compound  symmetry  method  result
Zr$_2$Ba$_3$O$_7$  No. 38  ML-r2SCAN meta-GGA  hole mass 3.5 m_e
Al$_2$ZnH$_{40}$C$_{20}$N$_8$  No. 160  ML-r2SCAN+rVV10  hole mass 5.4 m_e
BeTi$_2$CaO$_6$  No. 38  ML-r2SCAN, averaged at 300 K, over all directions  mean hole mass 2.09 mₑ
Ta$_7$Cu$_3$O$_{19}$  No. 193  ML-r2SCAN+U  hole mass 5.3 m_e
YPtSb  F-43m  ML-r2SCAN+rVV10  hole mass 0.223 m_e
Al$_3$KCs$_2$F$_{12}$  No. 166  ML-r2SCAN meta-GGA  hole mass 17.9 m_e
CaIn2P2  P2/m  ML-r2SCAN+rVV10  hole mass 0.34 m_e
MnCoMg$_{14}$O$_{16}$  No. 123  ML-r2SCAN+U  hole mass 4.8 m_e
C$_{10}$H$_7$TbO$_2$  No. 2  ML-r2SCAN+rVV10  hole mass 5.8 m_e
ScSb3Te6  P21/c  ML-r2SCAN+rVV10  hole mass 0.65 m_e
C$_{13}$H$_{18}$BrClO$_3$  No. 4  ML-r2SCAN+rVV10, without spin-orbit coupling, averaged at 300 K, over all directions  mean hole mass 12.0 mₑ
Ag2Hg2SiSeS4  P21  ML-r2SCAN, averaged at 300 K, over all directions  mean hole mass 1.32 mₑ
ZrPb$_3$O$_5$  No. 129  ML-r2SCAN+rVV10  hole mass 1.36 m_e
InCuBa$_2$S$_4$  No. 4  ML-r2SCAN meta-GGA  hole mass 1.90 m_e
Rb2CsRuCl6  P-1  ML-r2SCAN+rVV10  hole mass 12.8 m_e
C$_{15}$H$_{15}$Cl$_2$N$_3$O$_4$  No. 2  ML-r2SCAN+rVV10, without spin-orbit coupling, averaged at 300 K, over all directions  mean hole mass 9.9 mₑ